ML-r2SCAN+rVV10 predicts that monolayer TiS3 on As(0001) has an unrelaxed work of separation W_sep of 0.32 J/m2.